These calculated values have been blurred a little, so none is exact.

Estimated conduction band offset ΔE_c (positive if lower in HfS2) for a vertical antimonene/HfS2 heterostructure of monolayers (remark: unreliable, as it has next to no gap) (approximate r²SCAN+rVV10 with HSE06 band edges): 1.1 eV.
Our approximate HSE estimate of the metastable trap depth E_c − E_t (5+/4+) for the (Ga_Al + C_N) complex in w-AlN (remark: C_N–Ga_Al(+5) may not be converged) is about 5.0 eV.
If approximate r²SCAN is used for Br in Ni at 500 K, the resulting free energy of grain boundary segregation is -1.26 eV.
Turning to magnesium interstitial migration in hexagonal BN (2+ charge state), the approximate HSE migration energy in the (0 0 1) plane amounts to 0.82 eV.
With approximate r²SCAN with HSE06 band edges, the hole barrier height for crystalline Mo3Ag on an a-HfO2 substrate, interfacial oxygen 7 nm⁻² (remark: a learned potential made the glass; doubtful) is 3.49 eV.
Property: E(solute at interface) − E(solute in bulk GaAs); system: Al0.5Ga0.5As on (001) GaAs with O substitution for As at the interface (1.56×10¹⁴ per cm²); approximate HSE value: about -1.03 eV.
The approximate HSE prediction for the valence band offset ΔE_v (positive if lower in GaAs) of the junction between the In0.5Ga0.5P layer and the underlying (001)-oriented GaAs is 0.0 eV.
The predicted trap level E_t − E_v (1+/1-) for the (Te_P + N_P) complex in zincblende GaP (No. 216) (remark: the host may rearrange around N_P–Te_P(-1)), using approximate HSE, is 1.77 eV.
Approximate HSE puts the association energy for neutral defects (positive = bound) for the (Si_Zn + Ag_Zn) complex in wurtzite ZnO at 2.7 eV.
Next is S for Ge in plane 1 (site 2, with 1 Ti and 3 Ge as neighbours) at a contact of amorphous Ti0.50Ge0.50 on Ge, sample 3, where approximate r²SCAN (VASP, relaxed) puts the segregation energy E_seg from the bulk at about -1.40 eV.
Estimated ideal work of separation with unrelaxed surfaces for crystalline MgTa on amorphous Al2O3 with 7 O/nm² between them (remark: a learned potential made the glass) (approximate r²SCAN): about 2.55 J/m².
In the approximate r²SCAN description of platinum-vacancy-assisted migration of platinum-site rhenium in fcc Pt, the maximum E_saddle among steps that move the dopant is about 3.13 eV.
Estimated E(solute at interface) − E(solute in bulk Al0.25Ga0.75As) for H_i at the Al0.25Ga0.75As/GaAs(001) heterointerface (1.56×10¹⁴ per cm²) (approximate HSE): about 0.02 eV.
The approximate dielectric-dependent hybrid with spin–orbit coupling number for the conduction band offset ΔE_c (positive if lower in K0.5Na0.5TaO3) of the KxNa1−xTaO3 (x = 0.5)/LaScO3 heterojunction, pseudomorphic on K0.5Na0.5TaO3(001) (remark: this method failed a lab check: barrier for electrons) is about 2.54 eV.
